| Crystal | Space group | System | Method | Remark | Result |
|---|---|---|---|---|---|
| Na2MgBr4 | Cmmm, No. 65 | - | ML-DD-r²SCANH with spin-orbit coupling | - | estimated band gap 7.18 eV |
| Ca2PtH4 | Pmmn, No. 59 | - | ML-DFT-HSE06 | - | estimated band gap 1.70 eV |
| Sr0.5Ba0.5ZrO3/Sr0.5Ba0.5HfO3 interface, pseudomorphic on LaInO3(001) | - | - | an ML model of a dielectric-dependent hybrid + SOC | this method failed a lab check | hole barrier from the first layer into the second 0.00 eV |
| Hf3Zr3LuSb2 | P-62m, No. 189 | - | ML-DFT-r2SCAN | - | plasma frequency 2.37 eV |
| glassy Te27.8W4.2O68.1 | - | - | ML-r²SCAN+rVV10 | a learned potential made the glass | formation energy -1.27 eV/atom |
| cubic HoTe(100)/cubic PbTiO3(100) | - | - | ML-r²SCAN+rVV10 | this method failed a lab check | work of separation 1.63 J/m² |
| CdCr2O7 | P21, No. 4 | - | ML-DFT-r2SCAN | - | electronic permittivity 3.30 |
| CuAlSe2 | I-42d, No. 122 | vacancy on the selenium sublattice (V_Se) | ML-r²SCAN+rVV10 with HSE06 band edges | further charges may be stable | transition level above valence band (0/-1) 1.58 eV |
| cubic AlAs(110)/cubic RbCl(110) | - | - | ML-r²SCAN+rVV10 | this method failed a lab check | work of separation 0.48 J/m² |
| Co3Ir | C2/m | (311) surface | ML-RPBE | - | adsorption energy of N by RPBE -0.24 eV |
| La0.5Y0.5Al0.25In0.75O3/LaSc0.75Al0.25O3 interface, pseudomorphic on KTaO3(001) | - | - | an ML model of a dielectric-dependent hybrid + SOC | this method failed a lab check | hole barrier from the first layer into the second 0.06 eV |
| Sc2MgRh4In | R-3m, No. 166 | - | ML-DFT-r2SCAN | - | bulk modulus 153 GPa |